TlSnSbO6 (P312), (0001)-oriented surface
functional: ML-r²SCAN+U+rVV10
ionisation energy: 7.9 eV

CoRh5Ir6 (Immm)
functional: ML-DFT (PBEsol)
electrical resistivity at 300 K: 20 micro-ohm cm

strontium lanthanum gallium oxide SrLaGa3O7 (Cmm2), Be at an interstitial site (Be_i), in the growth that favours it most
functional: ML-r²SCAN with HSE06 band edges
remark: further charges may be stable
ΔH_f (E_F = E_VBM + E_g/2): -0.3 eV

a-Ga0.18As0.34Te0.48
functional: ML-r²SCAN+D3
remark: a learned potential made the glass
predicted gap without tail states: 1.1 eV